Neural-network predictions for real and hypothetical materials (not calculations):

[ML-r2SCAN+rVV10] Li2RhSe2 (space group R-3m): estimated band gap = 0.0 eV
[ML-r2SCAN with HSE06 band edges] K2MgHF3 (space group #71), K interstitial, at the chemical potential limit most favorable to the defect (remark: further charges may be stable): defect formation energy E^f for a mid-gap Fermi level = 2.4 eV
[ML-r2SCAN+rVV10] GeS monolayer contacted by Cu(111): unrelaxed separation energy per unit area = 1.1 J/m^2
[ML-RPBE] CuRu2PdFe6(0001) (space group #162): ΔE_CH3* (RPBE) = 0.9 eV
[ML-r2SCAN] Sr2Dy2O2S3 (space group #12) (remark: without LO-TO splitting): ω_max(Γ) = 550 cm⁻¹
[an ML model of a dielectric-dependent hybrid+SOC] SrHfO3/KNb0.75Sb0.25O3, (001) orientation, at the in-plane lattice constant of KNbO3 (remark: this method failed a lab check): CBM of KNb0.75Sb0.25O3 relative to SrHfO3 = -3.0 eV
[ML-r2SCAN+rVV10] SnSiTe3 (space group P21/c), (11-1) surface: E_vac − E_VBM = 5.0 eV
[ML-r2SCAN+rVV10] KZrI2Br2 (space group P-1) (remark: without LO-TO splitting): ω_max(Γ) = 226 cm⁻¹
[ML-r2SCAN+rVV10] CrSF(001) (space group #59): E_vac − E_VBM = 6.8 eV
[ML-r2SCAN+rVV10 with HSE06 band edges] hexagonal BN(0001) on top of orthorhombic Sr3GeO(100): VBM of BN relative to Sr3GeO = -4.8 eV
[ML-r2SCAN+rVV10 with HSE06 band edges] Mg2TeSe (space group Cm), As on Se's site, in the growth that favours it most (remark: further charges may be stable): defect formation energy E^f for a mid-gap Fermi level = 0.6 eV
[ML-r2SCAN+U] Ti2Ga6Cu3GeO18 (space group #11): incompressibility = 169 GPa